ML estimates for possibly hypothetical materials (not calculations)

ML-r2SCAN meta-GGA predicts that MoGa (P213) has an Im ε_inter at ħω = 5 eV of 13.2.
ML-r2SCAN meta-GGA predicts that Ba14BiSn (P4/mmm) has an Im ε_inter at ħω = 5 eV of 2.23.
ML-r2SCAN meta-GGA gives B6Ni20Zr3 (P-3) an Im ε_inter at ħω = 5 eV of 8.7.
ML-r2SCAN meta-GGA predicts that YHf3 (Pmmn) has an Im ε_inter at ħω = 5 eV of 6.30.
ML-r2SCAN meta-GGA gives In12PdRh3Ru8Ti12 (I4mm) an Im ε_inter at ħω = 5 eV of 9.9.
ML-r2SCAN meta-GGA predicts that Pd8SiSe2 (C2/m) has an Im ε_inter at ħω = 5 eV of 6.03.
ML-r2SCAN meta-GGA predicts that Al12GaTe4 (Im-3m) has an Im ε_inter at ħω = 5 eV of 4.14.
ML-r2SCAN meta-GGA gives Ag4Au50Ca5Li6 (Fmmm) an Im ε_inter at ħω = 5 eV of 4.80.
ML-r2SCAN meta-GGA predicts that CMn3Ni3Sn3 (C2/m) has an Im ε_inter at ħω = 5 eV of 10.1.
ML-r2SCAN meta-GGA gives AlNi3 (Pmmn) an Im ε_inter at ħω = 5 eV of 7.13.
ML-r2SCAN meta-GGA gives Ca4Zn3 (R-3m) an Im ε_inter at ħω = 5 eV of 3.57.
ML-r2SCAN meta-GGA gives Ba4Mn (C2) an Im ε_inter at ħω = 5 eV of 1.69.
ML-r2SCAN meta-GGA predicts that ScU2 (P6/mmm) has an Im ε_inter at ħω = 5 eV of 8.6.
ML-r2SCAN+rVV10 predicts that B6Co19Pr5 (P6/mmm) has an Im ε_inter at ħω = 5 eV of 7.74.
ML-r2SCAN meta-GGA predicts that Sc6Mg2Se3S (C2/m) has an Im ε_inter at ħω = 5 eV of 6.79.
ML-r2SCAN meta-GGA predicts that Au4Pd4Ti (I4/mmm) has an Im ε_inter at ħω = 5 eV of 4.95.
ML-r2SCAN meta-GGA gives Co4AlAu (P4/mmm) an Im ε_inter at ħω = 5 eV of 5.92.
ML-r2SCAN meta-GGA predicts that AlIr3 (C2/m) has an Im ε_inter at ħω = 5 eV of 8.7.
ML-r2SCAN meta-GGA predicts that Ca2IrBiAl4 (Amm2) has an Im ε_inter at ħω = 5 eV of 6.85.
ML-r2SCAN meta-GGA predicts that Ir2Y2Zn (C2/c) has an Im ε_inter at ħω = 5 eV of 7.78.
ML-r2SCAN meta-GGA predicts that Ag3GaLa2Zn4 (P-4m2) has an Im ε_inter at ħω = 5 eV of 6.67.
ML-r2SCAN+rVV10 gives BaPt2SSn (R-3m) an Im ε_inter at ħω = 5 eV of 6.28.
ML-r2SCAN meta-GGA gives Ca4FeGe12 (Im-3m) an Im ε_inter at ħω = 5 eV of 7.16.
ML-r2SCAN meta-GGA predicts that AgPdPtSc (Pmmm) has an Im ε_inter at ħω = 5 eV of 6.81.